## cubic CaSe (100) grown on AlSe3 (001) [P2_1/m], coincidence cell 2
ML-r2SCAN+rVV10 with HSE06 band edges results
conduction-band edge of CaSe above that of AlSe3: 2.08 eV

## Fm-3m PbS(100) on Fd-3m Ge(110)
ML-r2SCAN+rVV10 with HSE06 band edges results
conduction-band edge of PbS above that of Ge: -0.75 eV

## Pm-3m SrZrO3(110) on P42/mnm ZnF2(100)
ML-r2SCAN+rVV10 with HSE06 band edges results
conduction-band edge of SrZrO3 above that of ZnF2: 0.64 eV

## orthorhombic perovskite BaTiO3 (100) grown on orthorhombic PtGeSe (010)
ML-r2SCAN+rVV10 with HSE06 band edges results
conduction-band edge of BaTiO3 above that of PtGeSe: 1.55 eV